Machine-learning estimates, not calculations

Q: What does surrogate r²SCAN+rVV10 give for a V3B4(001) (Immm)/InN(10-10) (P6_3mc) stack (remark: this method failed a lab check: work of separation)?
A: The ideal work of separation is 3.2 J/m².

Task: estimate the surrogate r²SCAN+rVV10 result for Fm-3m DyH2(110) on I4/mmm NbGa3(112).
Answer: ideal work of separation 1.9 J/m²

Q: What does surrogate r²SCAN+rVV10 give for Im-3m Fe(110) on Pnma CaZrO3(100) (remark: this method failed a lab check: work of separation)?
A: The ideal work of separation is 1.8 J/m².

Task: estimate the surrogate r²SCAN+rVV10 result for Fm-3m Au(100) on Fm-3m SrO(100) (remark: this method failed a lab check: work of separation).
Answer: ideal work of separation 0.9 J/m²